# Estimates from a network trained on simulations for known or invented materials (not calculations)

According to an ML model of a dielectric-dependent hybrid + spin-orbit coupling, the junction between SrSnO3 and SrGeO3, coherently strained to (001)-oriented SrTiO3 (remark: this method failed a lab check) has a barrier height for electrons going from SrSnO3 to SrGeO3 of -1.8 eV. According to ML-r2SCAN+U and HSE06, tetragonal BaLuSrFeO5 in P4mm, tetragonal has a static k value of 22. According to ML-HSE, monoclinic C12H9ClN4Ni in C2/c, monoclinic has a predicted band-gap energy of 3.6 eV. According to ML-r2SCAN+rVV10, a (001)-oriented monoclinic Ag2InTe3 surface in Cc, monoclinic has a surface energy of 0.4 J m⁻². According to ML-HSE, antisite H on the P sublattice (H_{P}) in rhombohedral Al(H2PO4)3 in R3c, rhombohedral (remark: further charges may be stable) has an acceptor ionization energy (1-/0) of 3.0 eV. According to ML-r2SCAN+rVV10, single-layer Bi2Se3 in contact with Bi(0001) has an unrelaxed work of adhesion of 0.3 J m⁻². At the ML-r²SCAN level, V3Ir on CdS(000-1) shows a γ_int of 0.8 J m⁻². At the ML-r2SCAN with HSE06 band edges level, the TaV2–6H-SiC(0001) interface (remark: this method failed a lab check) shows an electron injection barrier of 0.9 eV. According to ML-HSE, Ba2MgI6 in P21/c has a predicted band-gap energy of 4.3 eV. At the ML-r²SCAN level, crystalline Zr3Mo on amorphous HfO2 (remark: a learned potential made the glass; this method failed a lab check) shows an effective work function of 3.6 eV. According to ML-r2SCAN+rVV10 with HSE06 band edges, the TiAl(101)/CaMoO4(112) interface has an electron injection barrier of 0.5 eV. At the ML-r²SCAN level, 57.4La2O3-36.1SiO2-6.6Al2O3 glass (mol%) (remark: a learned potential made the glass) shows a zero-frequency dielectric constant of 20.